Surrogate-model predictions for possibly hypothetical materials:

1. Y3Pt2V2 [Cmcm]: ML-r2SCAN plasma energy ħω_p 1.76 eV
2. PbZrₓSn₁₋ₓO₃ (x = 0.25)/Ca₀.₅Pb₀.₅Sn₀.₂₅Ti₀.₇₅O₃ heterostructure on a (001) Ba₀.₅Sr₀.₅TiO₃ substrate: an ML model of a dielectric-dependent hybrid + SOC (remark: this method failed a lab check) VBO (first layer relative to the second layer) -0.56 eV
3. Hf₃WN₆ [Cmc2₁]: ML-r2SCAN average LTC at room temperature excluding isotope scattering, from r2SCAN Boltzmann transport calculations 6.3 W m⁻¹ K⁻¹
4. FeRh₂Si₄ [C2/m]: ML-r²SCAN, quasi-harmonic to first order direction-averaged linear expansion coefficient α_L(300 K) computed with the r2SCAN functional 8.5 ppm/°C
5. Ba₃Hg₃Cl₈F₄ [P1]: ML-r²SCAN+rVV10 G 12.1 GPa
6. Ta3Pt3WSe6Te8 [P-3], (0001) surface: ML-RPBE E_ad of N using RPBE 1.98 eV
7. amorphous H44Al33Co23 at 2.169 g/cm³: ML-r2SCAN (remark: a learned potential made the glass) static dielectric constant ε_0 13.6
8. TiVB₄ [Pmm2]: ML-PBEsol ΔE_f -0.95 eV atom⁻¹
9. glassy hafnium-arsenic-selenium (14 at.% Hf, 19 at.% As and 67 at.% Se): ML-r2SCAN (remark: a learned potential made the glass) static dielectric constant ε_0 12.8
10. BaSr2As6O12 [C2]: ML-r²SCAN+rVV10 (remark: without LO-TO splitting) highest phonon wavenumber at q = 0 (without LO–TO splitting) 868 cm^-1
11. amorphous HfO₂ with a CrMn overlayer, with 4.5 O/nm² at the interface: ML-r2SCAN (remark: a learned potential made the glass) unrelaxed interfacial separation energy per unit area 3.05 J/m²
12. Ba₃MoO₆ [Cmc2₁]: ML-r2SCAN (remark: without LO-TO splitting) highest phonon wavenumber at q = 0 (without LO–TO splitting) 846 cm^-1